compound, space group, case, functional, remark, result
SrBi2Ta2O9, Cmc21, at 300 K, ML-DFT-r2SCAN, -, isotopically pure lattice thermal conductivity 1.61 W/(m K)
(210)-oriented SrAuCd surface, "Pnma, No. 62", -, ML-DFT-r2SCAN, -, work function 3.08 eV
bcc Nb, -, dilute-limit Rh incorporation, ML-DFT-r2SCAN, -, heat of solution from its element -1.41 eV
(010)-oriented FePa2O6 surface, "Pbcn, No. 60", -, an ML model of the study of adsorption in HSE06 (starting from r²SCAN's structures), -, adsorption energy of NH3 by HSE06 -1.05 eV
BaInReO6, "P-6c2, No. 188", -, ML-DFT-r2SCAN, -, static permittivity 15.5
MgS0.75Se0.0625Te0.1875/In0.4375Al0.5Ga0.0625P heterojunction on GaAs0.875Sb0.125(001), -, -, ML-HSE06 + SOC, this method failed a lab check, electron barrier from the first layer into the second -0.36 eV
(100)-oriented ordered Cd0.5Zn0.5Te surface, "Cm, No. 8", -, ML-r²SCAN+rVV10, -, ionization potential 5.48 eV
(121)-oriented orthorhombic LaCrO3 surface, -, -, ML-r²SCAN+U, -, ionization potential 5.17 eV
PN2H, P212121, -, ML-DFT-r2SCAN, -, hole mass 2.10 m_e
Ba8Y4Cu12O25, "Cmmm, No. 65", -, ML-DFT-r2SCAN, without LO-TO splitting, top optical phonon 653 cm⁻¹
Ni2In on an AlGaN2(000-1) substrate, -, -, ML-r²SCAN with HSE06 band edges, this method failed a lab check, electron barrier 2.75 eV
NdGa2Sn2Bi5Te13, "P3m1, No. 156", -, ML-r²SCAN+rVV10, 4f levels left out, predicted band gap 0.48 eV